Machine-learning estimates, not calculations

Task: estimate the ML-HSE06 result for the Mg_Si-F_i complex in silicon.
Answer: energy lowering upon pairing, Mg_Si(-1) + F_i(+1) → Mg_Si–F_i(0) 1.67 eV

Task: estimate the surrogate HSE06 result for Ca on Al's site next to interstitial C in α-Al2O3.
Answer: binding energy (positive if they attract) (Ca_Al(-1) + C_i(-2) → Ca_Al–C_i(-3)) -0.25 eV

Task: estimate the surrogate HSE06 result for the Y_Hf-O_i complex in baddeleyite-type HfO2.
Answer: defect-pair binding energy for Y_Hf(-1) + O_i(+2) → Y_Hf–O_i(+1) 0.94 eV

Task: estimate the ML-estimated HSE06 result for the Lu_Si-Li_i complex in α-quartz SiO2.
Answer: stabilization energy of the pair in Lu_Si(0) + Li_i(+1) → Lu_Si–Li_i(+1) 0.64 eV

Q: What does ML-predicted HSE06 give for the Hf_C-Si_C pair in 4H-SiC?
A: The E_B (neutral) is 0.07 eV.

Q: What does estimated HSE06 give for Sn on Si's site next to interstitial Cr in β-Si3N4?
A: The binding energy (positive if they attract) (between neutral defects) is 0.85 eV.

Q: What does ML-predicted HSE06 give for Cl on O's site next to Re on Ga's site in monoclinic Ga2O3?
A: The binding energy for all-neutral constituents is 0.04 eV.

Q: What does estimated HSE06 give for a phosphorus atom occupying an indium site beside hafnium replacing an indium atom in bixbyite In2O3?
A: The reaction energy gain for Hf_In(+1) + P_In(+2) → Hf_In–P_In(+3) is -0.25 eV.

Task: estimate the ML-predicted HSE06 result for one B atom in place of a host Ce atom in the first coordination shell of the H interstitial in ceria (CeO2).
Answer: binding energy in the neutral charge state 3.6 eV

Task: estimate the ML-predicted HSE06 result for a single Hf atom replacing Ga and Y on the Ga sublattice on neighbouring sites in wurtzite GaN.
Answer: binding energy evaluated at mid-gap 0.07 eV

Task: estimate the estimated HSE06 result for one N atom in place of a host O atom and the Zr vacancy on neighbouring sites in monoclinic ZrO2 in P21/c.
Answer: binding energy of the pair in charge state -2 2.28 eV

Q: What does surrogate HSE06 give for Mo on Al's site next to interstitial N in w-AlN?
A: The binding energy (positive if they attract) (Fermi level at mid-gap) is 2.3 eV.

Task: estimate the ML-predicted HSE06 result for an interstitial K atom next to one Se atom in place of a host As atom in zinc-blende GaAs.
Answer: binding energy for all-neutral constituents -0.07 eV